Neural-network predictions

When a Rh(111) coating on HfSi(111) is calculated with ML-r2SCAN+rVV10 (remark: this method failed a lab check), the ideal work of separation is 4.85 J m-2. When an Ag(001) coating on Pt₂Si(112) is calculated with ML-r2SCAN+rVV10 (remark: this method failed a lab check), the ideal work of separation is 2.40 J m-2. We ran ML-r2SCAN+rVV10 on a Rh(001) coating on PbF₂(111) (remark: this method failed a lab check) and found that its ideal work of separation is 0.97 J m-2. When a Cr(110) coating on B-ended MoB₂(0001) is calculated with ML-r2SCAN+rVV10 (remark: this method failed a lab check), the ideal work of separation is 4.83 J m-2. When a Ru(0001) coating on BeO(101̄0) is calculated with ML-r2SCAN+rVV10 (remark: this method failed a lab check), the ideal work of separation is 0.91 J m-2. We ran ML-r2SCAN+rVV10 on a Li(110) coating on VB(101) (remark: this method failed a lab check) and found that its ideal work of separation is 2.27 J m-2. When a Pb(001) coating on Si-ended V₃Si(111) is calculated with ML-r2SCAN+rVV10 (remark: this method failed a lab check), the ideal work of separation is 1.81 J m-2. We ran ML-r2SCAN+rVV10 on a Sc(0001) coating on LiF(001) (remark: this method failed a lab check) and found that its ideal work of separation is 0.40 J m-2. When a Cu₃Au(111) coating on ScPO₄(100) is calculated with ML-r2SCAN+rVV10 (remark: this method failed a lab check), the ideal work of separation is 0.61 J m-2. When an Al(111) coating on C54-structured TiSi₂(010) is calculated with ML-r2SCAN+rVV10 (remark: this method failed a lab check), the ideal work of separation is 2.34 J m-2. When Na(110) on NbO(110) (niobium monoxide structure) is calculated with ML-r2SCAN+rVV10 (remark: this method failed a lab check), the ideal work of separation is 1.33 J m-2. When Re(0001) on In2O3(01−12) (corundum structure) is calculated with ML-r2SCAN+rVV10 (remark: this method failed a lab check), the ideal work of separation is 2.34 J m-2. When a Fe(110) coating on LaScO₃(001) is calculated with ML-r2SCAN+rVV10 (remark: this method failed a lab check), the ideal work of separation is 1.84 J m-2. When a W(110) coating on Pb-ended PbTiO₃(100) is calculated with ML-r2SCAN+rVV10 (remark: this method failed a lab check), the ideal work of separation is 1.28 J m-2. When a Ti(0001) coating on NbC(001) is calculated with ML-r2SCAN+rVV10 (remark: this method failed a lab check), the ideal work of separation is 4.00 J m-2. We ran ML-r2SCAN+rVV10 on Pb(111) on ZrC(110) (rock salt structure) (remark: this method failed a lab check) and found that its ideal work of separation is 2.29 J m-2. When a Sr(111) coating on CdF₂(111) is calculated with ML-r2SCAN+rVV10 (remark: this method failed a lab check), the ideal work of separation is 2.02 J m-2. When a Mo(110) coating on MgWO₄(1̄11) is calculated with ML-r2SCAN+rVV10 (remark: this method failed a lab check), the ideal work of separation is 1.72 J m-2. When Ta(110) on B-ended TiB2(0001) (aluminium diboride structure) is calculated with ML-r2SCAN+rVV10 (remark: this method failed a lab check), the ideal work of separation is 6.57 J m-2. When an AgMg(110) coating on rutile-structured TiO₂(110) is calculated with ML-r2SCAN+rVV10 (remark: this method failed a lab check), the ideal work of separation is 1.73 J m-2. We ran ML-r2SCAN+rVV10 on a La(001) coating on Nb-ended NbB₂(0001) (remark: this method failed a lab check) and found that its ideal work of separation is 2.90 J m-2. We ran ML-r2SCAN+rVV10 on a Mg(0001) coating on Sn-ended CaSnO₃(010) (remark: this method failed a lab check) and found that its ideal work of separation is 2.60 J m-2. We ran ML-r2SCAN+rVV10 on a W(110) coating on B-ended Mo₂B(001) (remark: this method failed a lab check) and found that its ideal work of separation is 5.62 J m-2. We ran ML-r2SCAN+rVV10 on a CuAu(101) coating on RuSi(110) (remark: this method failed a lab check) and found that its ideal work of separation is 2.79 J m-2.